Estimated by a model fitted to DFT

At the ML-HSE06 level, Si occupying one Al site and Lu on the Al sublattice side by side in α-Al2O3 (remark: shallow levels aren't counted) shows a +1/-1 level, VBM-referenced of 6.63 eV.
At the ML-HSE06 level, Cd on Si's site next to a vacancy of Si in β-Si3N4 (remark: shallow levels aren't counted) shows a location of ε(-4/-5) above the valence band edge of 3.66 eV.
At the surrogate HSE06 level, Y on the Hf site beside W replacing a Hf atom in polar orthorhombic HfO2 (remark: shallow levels aren't counted) shows a 0/-1 level relative to the VBM of 3.68 eV.
At the surrogate HSE06 level, the first-neighbour pair formed by one La atom in place of a host Zn atom and Mg on the Ga sublattice in InGaZnO4 (P2/m) (an ordered alloy) (remark: shallow levels aren't counted) shows a position of the +1/0 level above the VBM of 0.15 eV.
At the ML-predicted HSE06 level, the B_Ge-F_Ge pair in zinc-blende SiGe (an ordered alloy) (remark: shallow levels aren't counted) shows a -1/-2 level, VBM-referenced of 1.05 eV.
At the ML-HSE06 level, the Se_O substitutional defect with Be occupying one La site as its nearest neighbour in hexagonal La2O3 (remark: shallow levels aren't counted) shows a +5/+3 thermodynamic level (from VBM) of 1.07 eV.
According to ML-estimated HSE06, one Mg atom in place of a host Sc atom and K on the Sc sublattice side by side in C-type Sc2O3 (remark: shallow levels aren't counted) has a transition level above valence band (-1/-2) of 1.96 eV.
According to estimated HSE06, O occupying one Zr site and the Ca-on-Zr substitution side by side in monoclinic ZrO2 (remark: shallow levels aren't counted) has a -1/-2 thermodynamic level (from VBM) of 1.88 eV.
At the ML-estimated HSE06 level, interstitial C in the first coordination shell of one Cd atom in place of a host Ga atom in CuAu-type InGaAs2 (an ordered alloy) (remark: shallow levels aren't counted) shows a E(+1/-1) − E_VBM of 0.59 eV.
At the ML-predicted HSE06 level, Cl on O's site next to Te on O's site in cubic Y2O3 (remark: shallow levels aren't counted) shows a thermodynamic +3/+1 level above the valence band of 1.52 eV.
According to estimated HSE06, a complex of the Li interstitial and H at an interstitial site at nearest-neighbour separation in 4H-SiC (P63mc) (remark: shallow levels aren't counted) has a +2/0 ionization level above the VBM of 1.22 eV.
At the ML-estimated HSE06 level, the Ga_Ti substitutional defect and one Zr atom in place of a host Ti atom on neighbouring sites in rutile (TiO2) (remark: shallow levels aren't counted) shows a thermodynamic +1/0 level above the valence band of 0.3 eV.
According to ML-estimated HSE06, a Cr atom at an interstitial site paired with a Mn atom at an interstitial site in 2H-WSe2 (remark: shallow levels aren't counted) has a location of ε(0/-1) above the valence band edge of 1.45 eV.
According to ML-HSE06, the Na_Si-P_Si complex in α-quartz SiO2 (P3221) (remark: shallow levels aren't counted) has a thermodynamic charge transition level (0/-1) from the valence band of 2.58 eV.
According to ML-HSE06, the W_Ga substitutional defect and Si at a site normally held by Ga on neighbouring sites in wurtzite GaN (remark: shallow levels aren't counted) has a +3/+2 level, VBM-referenced of 1.42 eV.
According to surrogate HSE06, a complex of Mn on the Si site and substitutional Nb on the Zr sublattice in zircon, ZrSiO4 (remark: shallow levels aren't counted) has a ε(0/-1) referenced to the valence band edge of 3.68 eV.